Values estimated by a neural network for known or invented materials (not calculations)

[ML-r2SCAN meta-GGA] Sn in contact with ZnSe(110): areal energy density of the interface = 0.45 J/m2
[ML-HSE06+SOC] interface of ZnSe with Zn₀.₀₆₂₅Mg₀.₉₃₇₅S on Si(001) (remark: this method failed a lab check): ΔE_v (ZnSe relative to Zn₀.₀₆₂₅Mg₀.₉₃₇₅S) = 1.61 eV
[ML-r2SCAN with HSE06 band edges] Cr₃Si in contact with H-terminated diamond(110) (remark: this method failed a lab check): electron barrier height = 4.91 eV
[ML-r2SCAN meta-GGA] melt-quenched amorphous Ti₀.₈₄Si₀.₁₆OxNy (N/(N+O) = 0.08) (remark: a learned potential made the glass): ε_s = 23.8
[ML-r2SCAN with HSE06 band edges] In₂Ge₂O₇ (space group Fd-3m), oxygen-site carbon (C_O), defect formation energy minimized over growth conditions (remark: further charges may be stable): defect formation energy at mid-gap = 2.90 eV
[ML-r2SCAN+rVV10] C₁₃H₁₃FN₂O₃ (space group P-1): electron effective mass = 7.5 m_e
[ML-r2SCAN+rVV10 with HSE06 band edges] SnSe₂ monolayer supported on Ti₃C₂Cl₂ (remark: this method failed a lab check): electron barrier height = 0.19 eV
[ML-r2SCAN meta-GGA] RhTe₂ in contact with BeTe(110): areal energy density of the interface = 0.81 J/m2
[ML-r2SCAN meta-GGA] Ti₂PdGe₃ (space group P6₃/mmc): modulus of rigidity = 48.8 GPa
[an ML model of a dielectric-dependent hybrid+SOC] interface of Sr₀.₅Pb₀.₅HfO₃ with SrZrO₃ on LaAl₀.₂₅Sc₀.₇₅O₃(001) (remark: this method failed a lab check): ΔE_c (SrZrO₃ relative to Sr₀.₅Pb₀.₅HfO₃) = 0.58 eV
[ML-HSE06 hybrid DFT] Mg₂Al₂As₃P (space group C2), magnesium vacancy defect (Vac_Mg) (remark: further charges may be stable): charge-state transition level (+/0) referenced to the VBM = 0.42 eV
[ML-r2SCAN+rVV10] Mg₃CuSbF₅ (space group P2₁/c), (0 0 1) surface: surface energy per unit area = 0.46 J/m2
[an ML model of a dielectric-dependent hybrid+SOC] interface of PbSnO₃ with Ba₀.₅Pb₀.₅ZrO₃ on KNbO₃(001) (remark: this method failed a lab check): ΔE_v (PbSnO₃ relative to Ba₀.₅Pb₀.₅ZrO₃) = -0.20 eV
[ML-HSE06 hybrid DFT] SnO₂ (space group Pnma), (0 0 1) surface, from the bulk band edges: valence band maximum below the vacuum level = 9.21 eV
[ML-r2SCAN meta-GGA] BaCdGaF₇ (space group C222₁): hole effective mass = 13.0 m_e
[ML-HSE06 hybrid DFT] melt-quenched amorphous Ge₆S₆₁Si₃₃ (remark: a learned potential made the glass): predicted E_gap (excl. tail states) = 3.34 eV
[ML-r2SCAN+U] Fe₂O₃ (space group Pbcn), (1 1 0) surface: valence band maximum below the vacuum level = 6.55 eV
[ML-r2SCAN meta-GGA] CdN₄ (space group P2₁2₁2₁): modulus of rigidity = 11.8 GPa
[ML-r2SCAN+rVV10] film of tetragonal TaAs(103) on tetragonal InGaP₂(112) [zincblende (110)] (remark: this method failed a lab check): work of interfacial separation = 0.98 J/m2
[ML-r2SCAN+rVV10 with HSE06 band edges] trigonal SnS₂(0001)/tetragonal Ba₃In₂O₆(001) interface, coincidence cell 2: ΔE_v (SnS₂ relative to Ba₃In₂O₆) = -1.42 eV
[ML-r2SCAN+rVV10 with HSE06 band edges] PtSe₂ monolayer supported on PtTe (remark: this method failed a lab check): electron barrier height = 0.84 eV
[ML-DD-RSH-CAM] Ba₅Pt₂O₉ (space group P321), hydrogen in an interstitial position (Hᵢ) (remark: further charges may be stable): acceptor ionization energy (0/-) = 2.99 eV
[ML-r2SCAN meta-GGA] a-Co₀.₆Ta₀.₃Zr₀.₁ (remark: a learned potential made the glass): formation energy E_f = 0.01 eV atom⁻¹
[ML-r2SCAN+rVV10 with HSE06 band edges] rock-salt LiH(100)/tetragonal CuInSe₂(110) interface: ΔE_v (LiH relative to CuInSe₂) = -1.13 eV
[an ML model of a dielectric-dependent hybrid+SOC] interface of Ba₀.₅Pb₀.₅TiO₃ with NaNbO₃ on LSAT(001) (remark: this method failed a lab check): ΔE_v (Ba₀.₅Pb₀.₅TiO₃ relative to NaNbO₃) = 1.33 eV
[an ML model of a learned potential] melt-quenched amorphous Se₀.₈S₀.₂: specific mass = 3.67 g/cm^3
[ML-HSE06+SOC] Si0.9375Sn0.0625/Si0.28125Ge0.71875 on Si0.25Ge0.75(001) (remark: this method failed a lab check): ΔE_c (Si₀.₂₈₁₂₅Ge₀.₇₁₈₇₅ relative to Si₀.₉₃₇₅Sn₀.₀₆₂₅) = 0.53 eV
[ML-r2SCAN meta-GGA] MgHgGe₂O₆ (space group C2/c), (0 1 0) surface: valence band maximum below the vacuum level = 7.21 eV
[ML-HSE06 hybrid DFT] Ca₂(CO₃)(S₂O₃) (space group Pnma): predicted band gap E_g = 5.35 eV
[ML-HSE06 on a learned potential's paths] LuMn₃Fe₂GeO₈ (space group Pm), lutetium vacancy migration, ion charge: 2, path: the easiest: diffusion energy barrier = 1.83 eV
[ML-r2SCAN meta-GGA] melt-quenched amorphous Si₀.₇₁W₀.₁₈Sn₀.₁₁O₂.₁₈ (remark: a learned potential made the glass): ε_s = 5.27
[ML-r2SCAN+rVV10] C2221 Y3TaO7(110) on I-42d CuInSe2(103) (remark: this method failed a lab check): work of interfacial separation = 1.04 J/m2